Task: estimate the ML-r2SCAN meta-GGA result for a film of crystalline Ir3Zn on amorphous ZrO2, interfacial oxygen 4.5 nm⁻² (remark: a learned potential made the glass; this method failed a lab check).
Answer: Φm,eff 5.35 eV

Q: What does ML-r2SCAN meta-GGA give for PtLa on amorphous Al2O3 (remark: a learned potential made the glass; this method failed a lab check)?
A: The Φm,eff is 3.39 eV.

Task: estimate the ML-r2SCAN meta-GGA result for Ca3Rh on amorphous Al2O3 (remark: a learned potential made the glass; this method failed a lab check).
Answer: Φm,eff 3.29 eV

Q: What does ML-r2SCAN meta-GGA give for a film of Ti3Lu on amorphous ZrO2 (remark: a learned potential made the glass; this method failed a lab check)?
A: The Φm,eff is 3.62 eV.

Task: estimate the ML-r2SCAN meta-GGA result for a film of Ni3La on amorphous HfO2 (remark: a learned potential made the glass; this method failed a lab check).
Answer: Φm,eff 3.50 eV

Q: What does ML-r2SCAN meta-GGA give for largely disordered CdAl on amorphous HfSiO4 with 2 O/nm² between them (remark: a learned potential made the glass; this method failed a lab check)?
A: The Φm,eff is 4.07 eV.

Q: What does ML-r2SCAN meta-GGA give for a film of largely disordered Zr3Tc on amorphous HfSiO4, interfacial oxygen 7 nm⁻² (remark: a learned potential made the glass; this method failed a lab check)?
A: The Φm,eff is 3.78 eV.

Task: estimate the ML-r2SCAN meta-GGA result for a film of crystalline SrTa on amorphous HfO2, interfacial oxygen 4.5 nm⁻² (remark: a learned potential made the glass; this method failed a lab check).
Answer: Φm,eff 3.29 eV

Task: estimate the ML-r2SCAN meta-GGA result for a film of crystalline IrNi on amorphous ZrO2, interfacial oxygen 2 nm⁻² (remark: a learned potential made the glass; this method failed a lab check).
Answer: Φm,eff 5.03 eV

Task: estimate the ML-r2SCAN meta-GGA result for a film of largely disordered MgAu on amorphous ZrO2 (remark: a learned potential made the glass; this method failed a lab check).
Answer: Φm,eff 3.67 eV

Task: estimate the ML-r2SCAN meta-GGA result for a film of largely disordered Al3Ru on amorphous ZrO2, interfacial oxygen 2 nm⁻² (remark: a learned potential made the glass; this method failed a lab check).
Answer: Φm,eff 3.60 eV

Q: What does ML-r2SCAN meta-GGA give for a film of crystalline PtTa on amorphous ZrO2 (remark: a learned potential made the glass; this method failed a lab check)?
A: The Φm,eff is 4.07 eV.